Values estimated by a neural network for real and hypothetical materials

Calculations on an Os3Al electrode on Al2O3 with ML-r2SCAN (remark: a learned potential made the glass; this method failed a lab check) yield an effective work function of 4.23 eV.

Calculations on a PtTl electrode on HfSiO4 with ML-r2SCAN (remark: a learned potential made the glass; this method failed a lab check) yield an effective work function of 4.26 eV.

With ML-r2SCAN, we obtain for a crystalline V3Ni electrode on HfO2, with 7 O/nm² at the interface (remark: a learned potential made the glass; this method failed a lab check) an effective work function of 4.11 eV.

With ML-r2SCAN, we obtain for a crystalline Ti3LuN4 electrode on HfO2 (remark: a learned potential made the glass; this method failed a lab check) an effective work function of 3.59 eV.

With ML-r2SCAN, we obtain for a SiTi electrode on HfO2 (remark: a learned potential made the glass; this method failed a lab check) an effective work function of 3.72 eV.

With ML-r2SCAN, we obtain for RuNb on amorphous Al2O3 (remark: a learned potential made the glass; this method failed a lab check) an effective work function of 4.04 eV.

With ML-r2SCAN, we obtain for crystalline HfZrN2 on amorphous ZrO2 (remark: a learned potential made the glass; this method failed a lab check) an effective work function of 3.63 eV.

Calculations on an Os3Sr electrode on HfO2, with 2 O/nm² at the interface with ML-r2SCAN (remark: a learned potential made the glass; this method failed a lab check) yield an effective work function of 3.53 eV.

Calculations on MoTa on amorphous HfO2 with ML-r2SCAN (remark: a learned potential made the glass; this method failed a lab check) yield an effective work function of 3.80 eV.

Calculations on a largely disordered LaY electrode on ZrO2 with ML-r2SCAN (remark: a learned potential made the glass; this method failed a lab check) yield an effective work function of 3.53 eV.

With ML-r2SCAN, we obtain for a crystalline ScNbN2 electrode on Al2O3, with 4.5 O/nm² at the interface (remark: a learned potential made the glass; this method failed a lab check) an effective work function of 5.16 eV.

Calculations on a PtZr electrode on HfSiO4 with ML-r2SCAN (remark: a learned potential made the glass; this method failed a lab check) yield an effective work function of 4.01 eV.